Surrogate-model predictions

Na on Hf's site next to Sc on Hf's site in HfO2 [Pca21] was studied in ML-estimated DFT-HSE06 (remark: shallow levels aren't counted), where its E(−2/−4) - E$_{VBM}$ equals 1.91 eV.
A pair made of tin at the boron position and nitrogen at the arsenic position (Sn$_{B}$–N$_{As}$) in cubic BAs [F-43m] was studied in estimated DFT-HSE06 (remark: shallow levels aren't counted), where its E(+1/0) - E$_{VBM}$ equals 0.95 eV.
Within ML-estimated DFT-HSE06, a vacancy of Al next to interstitial Co in α-Al2O3 [R-3c] (remark: shallow levels aren't counted) is found to have an E(+1/0) - E$_{VBM}$ of 1.47 eV.
A pair made of titanium at the zirconium position and niobium at the zirconium position (Ti$_{Zr}$–Nb$_{Zr}$) in monoclinic ZrO$_{2}$ [P2$_{1}$/c] was studied in estimated DFT-HSE06 (remark: shallow levels aren't counted), where its E(+2/+1) - E$_{VBM}$ equals 0.23 eV.